Neural-network predictions for real and hypothetical materials (not first-principles results).

## BiZnNa in Pnma, no. 62
ML-r²SCAN+rVV10 results
intensity reflection coefficient at 650 nm: 47.1 %

## Pd₁₀Ga₅V₃Sc₆ in P6̄2c, no. 190
ML-r²SCAN results
elastic stiffness C33: 190 GPa

## Al₃Mg₂B₁₀ in P6/mmm, no. 191
ML-r²SCAN results
absorptance averaged over the solar spectrum in the opaque limit: 41.2 %

## TiF₂Ir in F4̄3m, no. 216
ML-r²SCAN results
imaginary dielectric function ε_2 (interband only) at 3 eV: 6.68

## CuPd₃ (001) in I4/mmm, no. 139
ML-r²SCAN results
mean tensile surface stress (τ_11 + τ_22)/2: 1.67 N/m

## Ni₃PdSr₄ in Pmm2, no. 25
ML-r²SCAN results
bandwidth of hyperbolic dispersion: 0.000 eV

## LiCeS₂ in P2₁/c, no. 14, T/K = 300
ML-r²SCAN results
lattice thermal conductivity κ_L for 100 nm grains: 1.36 W/(m K)

## Tl₆SeI₄ in P4/mnc, no. 128
ML-r²SCAN+rVV10 results
longitudinal speed of sound: 2.07 km/s